Approximate values from a learned model for known or invented materials (not first-principles results)

When BaGa2GeSe6 (BGGSe) in P1, triclinic is calculated with ML-r2SCAN+rVV10, the estimated band gap is 2.23 eV. When As-La-Se-P glass (36 at.% La, 14 at.% Se and 9 at.% P, balance As) is calculated with ML-r2SCAN meta-GGA (remark: a learned potential made the glass), the static dielectric constant is 23.4. When Ga and Y on each other's sites in YGa3N4 in Cm (charge: 0) is calculated with ML-r2SCAN meta-GGA, the energy to exchange two nearby atoms is -1.02 eV. When amorphous P0.63Al0.32Zr0.05OxNy (N/(N+O) = 0.31) is calculated with ML-r2SCAN meta-GGA (remark: a learned potential made the glass), the static dielectric constant is 6.82. When Au(111) on La2SiO5(−101) (X1 oxyorthosilicate structure) is calculated with ML-r2SCAN+rVV10 with HSE06 band edges, the electron barrier is 3.69 eV. We ran ML-r2SCAN meta-GGA on Mg2CaSr4(110) in Cmmm, orthorhombic and found that its work function is 2.70 eV. We ran ML-r2SCAN+rVV10 on hafnium boron oxide glass (Hf0.82B0.18O1.91) (remark: a learned potential made the glass) and found that its formation energy is -3.54 eV/atom. When the Ga0.0625In0.9375As–GaAs heterointerface, coherently strained to (001)-oriented AlP0.5625Sb0.4375 is calculated with ML-HSE06 + SOC (remark: this method failed a lab check), the hole barrier from the first layer into the second is 0.14 eV. We ran ML-r2SCAN meta-GGA on TlCaCO3F in P-62m, hexagonal and found that its static dielectric constant is 15.1. We ran ML-r2SCAN+rVV10 on the Ta2PtSe6 bilayer (remark: this method failed a lab check) and found that its work of separation is 0.343 J/m². We ran ML-HSE06 + SOC on the GaSb0.5P0.5–GaSb0.875P0.125 heterointerface, coherently strained to (001)-oriented InP (remark: this method failed a lab check) and found that its electron barrier from the first layer into the second is 0.10 eV. We ran ML-r2SCAN with HSE06 band edges on interstitial Zr in BaZrO3 in I4/mcm (remark: further charges may be stable) and found that its transition level above valence band (+1/0) is 4.23 eV. We ran ML-r2SCAN+rVV10 on the Sr(111)/rutile-type GeO2(100) interface (remark: this method failed a lab check) and found that its work of separation is 2.52 J/m². When TaFeBa4O8(100) in Cmmm, orthorhombic is calculated with ML-r2SCAN+U, the ionization energy is 2.79 eV. We ran ML-HSE06 hybrid DFT on a phosphorus vacancy defect in MnRbP in P4/nmm, tetragonal (remark: further charges may be stable) and found that its transition level above valence band (0/-1) is 1.79 eV. When Rh5PtSe8 in F-43m, cubic is calculated with ML-HSE06 hybrid DFT, the estimated band gap is 0.00 eV. When a dilute S solute in Cr in Im-3m is calculated with ML-r2SCAN meta-GGA, the heat of solution from its element is 1.29 eV. When Be3SeS2(130) in Cc, monoclinic is calculated with ML-r2SCAN meta-GGA, the ionization energy is 6.46 eV. We ran ML-r2SCAN meta-GGA on Sn3SrF12 in P2/m, monoclinic (remark: without LO-TO splitting) and found that its highest zone-center phonon is 603 cm⁻¹. When a ZrTe2 contact to ML BiOBr is calculated with ML-r2SCAN+rVV10, the unrelaxed work of separation is 0.21 J/m². When BaRh2SiSe in I4mm is calculated with ML-r2SCAN meta-GGA, the bulk modulus is 73 GPa. When Ba3TiO5 in Amm2 is calculated with ML-r2SCAN meta-GGA, the static dielectric constant is 34.0. We ran ML-r2SCAN meta-GGA on a neutral aluminum vacancy defect in AlW2B2 in Pmmn, orthorhombic (Al-rich) and found that its formation energy is 0.62 eV. We ran ML-r2SCAN meta-GGA on the (10-10) surface of RbK2Y3Pt12 in P-3m1 and found that its work function is 2.88 eV.